Calculated results with some random noise added

- monoclinic HfO2 (P21/c), Al on Hf's site next to a vacancy of O: approximate HSE06 E_bind for E_F = E_v + E_g/2 (energy released on pairing) 1.53 eV
- alpha-quartz SiO2 (P3221), Sn on Si's site next to interstitial K: approximate HSE06 (remark: the host may rearrange around Sn_Si–K_i(-1); the host may rearrange around K_i(-1)) E_bind for Sn(Si)^{0} + K(i)^{-} → (Sn(Si)–K(i))^{-} (energy released on pairing) 5.19 eV
- zincblende indium phosphide, Cd(In)-H(i) associate: approximate HSE06 E_bind for neutral defects (energy released on pairing) 1.74 eV
- HZO (HfZrO4) (Pc, monoclinic), Al(Zr)-V(O) associate, long-range-ordered alloy: approximate HSE06 E(−/0) - E_VBM 3.89 eV
- Y2O3 (Ia-3), Ga migration by the vacancy mechanism, bixbyite, on Y's site, paired with a vacancy of Y, charge -3: approximate r2SCAN migration barrier in all three dimensions 1.78 eV
- diamond cubic Si (Fd-3m), Al on Si's site next to Te on Si's site: approximate HSE06 E_bind for neutral defects (energy released on pairing) 1.62 eV
- α-Al2O3 (R-3c), Cl on O's site next to a vacancy of Al: approximate HSE06 (remark: Cl_O–v_Al can rearrange into a lower defect; v_Al can rearrange into a lower defect) E_bind for Cl(O)^{+} + V(Al)^{0} → (Cl(O)–V(Al))^{+} (energy released on pairing) 2.6 eV
- zincblende zinc selenide, K diffusing interstitially, q = +1: approximate HSE06 migration barrier in all three dimensions 0.98 eV